Surrogate-model predictions (not simulated directly).

When Ba2Ra3Nb2V2CoO15 in R3m is calculated with ML-r2SCAN+U, the Pugh's ratio B/G is 1.8. We ran ML-r2SCAN on AuVS2 in P-6m2 and found that its Pugh's ratio B/G is 1.9. We ran ML-r2SCAN on tetragonal Zr2Pd2In in P4/mbm and found that its Pugh's ratio B/G is 2.6. We ran ML-r2SCAN on Mg2Pd5Sb2 in P4/mmm and found that its Pugh's ratio B/G is 5.1. We ran ML-r2SCAN on Ba2Al3Ge in Pmm2 and found that its Pugh's ratio B/G is 1.25. When orthorhombic La9Zn2CuSi6Pt3 in Imm2 is calculated with ML-r2SCAN, the Pugh's ratio B/G is 2.2. When tetragonal LaRh2Si2 in P4/nmm is calculated with ML-r2SCAN, the Pugh's ratio B/G is 2.7. We ran ML-r2SCAN+rVV10 on trigonal VTe4Mo2Se2 in P3m1 and found that its Pugh's ratio B/G is 1.5. We ran ML-r2SCAN on tetragonal Ti3Zn4Fe3Sn2Ir9 in I4mm and found that its Pugh's ratio B/G is 2.3. When La4Mg3Ni2 in R3 is calculated with ML-r2SCAN, the Pugh's ratio B/G is 2.5. We ran ML-r2SCAN on tetragonal Lu16Ga3IrN4 in I4/mmm and found that its Pugh's ratio B/G is 1.6. When tetragonal Ba2PtSn in P4/mmm is calculated with ML-r2SCAN, the Pugh's ratio B/G is 2.4. When tetragonal ScPd2Ga5 in I4/mmm is calculated with ML-r2SCAN, the Pugh's ratio B/G is 2.1. When monoclinic LiCdKS3 in Cm is calculated with ML-r2SCAN, the Pugh's ratio B/G is 2.2. When orthorhombic Y2GeSnO7 in Imma is calculated with ML-r2SCAN, the Pugh's ratio B/G is 1.8. We ran ML-r2SCAN on hexagonal Zn2Ni6AgSn5Au6 in P6/mmm and found that its Pugh's ratio B/G is 3.9.